Throughout this document, values are a machine-learned model's estimates of what the named functional would produce, not calculations or measurements. Some random noise has been added.

Within the ML-HSE06 hybrid DFT approximation, the binding energy Eb (neutral pair from neutral constituents, energy released on pairing) for a nearest-neighbor Al_i–Sr_Si pair in diamond cubic Si takes the value 3.1 eV.
With ML-HSE06 hybrid DFT, the binding energy of the complex for neutral pair from neutral constituents (> 0 is attractive) for a nearest-neighbor Zn_{i}–As_{Ge} pair in zinc-blende Si0.5Ge0.5 (F-43m, #216, an ordered alloy) is 0.80 eV.
The short answer is that the ML-HSE06 hybrid DFT total binding energy (neutral cluster relative to all its separate neutral parts, positive if bound) for a monovacancy with two Sb and two N substituted in its first shell in diamond cubic elemental silicon is 8.1 eV.
For a substitutional cadmium impurity at the silicon site adjacent to vanadium at an interstitial site in zinc-blende Si0.5Ge0.5 (ordered alloy structure), the pair binding energy (energy cost of separating the pair) for neutral defects expected from ML-HSE06 hybrid DFT is about 1.8 eV.
System: substitutional fluorine neighboring a hafnium interstitial (F(Ge)–Hf(i)) in α-Ge; functional: ML-HSE06 hybrid DFT; Eb (neutral defects, > 0 is attractive): 2.49 eV.
